| crystal | space group | system | functional | remark | result |
|---|---|---|---|---|---|
| Na$_{2}$O$_{4}$PtZn | P2/c | - | ML-hybrid DFT (HSE06) | - | estimated band-gap energy 3.56 eV |
| Cl$_{7}$Cs$_{3}$W | P4/mbm | - | ML-hybrid DFT (HSE06) | - | electronic part of the relative permittivity (ε$_{el}$) 2.91 |
| Ba$_{3}$O$_{6}$Y$_{2}$ | Pbam | - | ML-DFT (r2SCAN) | - | bulk modulus 85 GPa |
| amorphous Co28Cu60Te12 | - | - | ML-r²SCAN+rVV10 | a learned potential made the glass | E 79 GPa |
| okayamalite (B$_{2}$Ca$_{2}$O$_{7}$Si) | - | Ca diffusing interstitially, ion charge: 1, path: the easiest | ML-r²SCAN on a learned potential's paths | - | migration barrier 1.48 eV |
| Sn$_{3}$Y | Pm$\bar{3}$m | (211) slab | ML-DFT (r2SCAN) | - | surface energy 0.49 J/m² |
| GeMo$_{2}$S$_{7}$Se$_{4}$W$_{2}$ | P$\bar{1}$ | - | ML-DFT (r2SCAN) | - | r2SCAN-calculated ε$_{inf}$ 10.3 |
| Al$_{0.0625}$Ga$_{0.9375}$As$_{0.1875}$Sb$_{0.8125}$/Al$_{0.25}$Ga$_{0.75}$As$_{0.0625}$Sb$_{0.9375}$ on GaSb(001) | - | - | ML-HSE06 with spin–orbit coupling | this method failed a lab check | valence band lineup (Al$_{0.0625}$Ga$_{0.9375}$As$_{0.1875}$Sb$_{0.8125}$ measured from Al$_{0.25}$Ga$_{0.75}$As$_{0.0625}$Sb$_{0.9375}$) 0.08 eV |
| Lu3Mn2Al2BiO12 | P2/m | - | ML-r²SCAN+U | - | hole effective mass m$_{p}$* 5.6 m_e |
| CdGa$_{2}$I$_{6}$ | R3 | - | ML-r²SCAN+rVV10 | - | m$_{e}$* 0.75 m_e |
| Mg$_{10}$O$_{18}$Sr$_{5}$ | I4/mmm | - | ML-DD-r²SCANH with spin-orbit coupling | - | estimated band-gap energy 5.49 eV |
| AsIn$_{2}$SnTe$_{4}$ | P2/m | - | ML-r²SCAN+rVV10 | - | plasma frequency 4.01 eV |